Machine-learning estimates, not calculations

According to estimated r²SCAN+rVV10, C2/m TaAs2(20-1) on Pm-3m YbHg(100) has an interfacial work of separation of 2.63 J/m².